Learned estimates of DFT results for known or invented materials (not simulated directly):

| Crystal | Symmetry | Functional | Separation between the lowest conduction band and the next one of the same spin [eV] |
|---|---|---|---|
| monoclinic Ca$_8$Ni$_5$Fe$_2$Si$_{16}$O$_{48}$ | C2, monoclinic | ML-r2SCAN+U | 0.01 |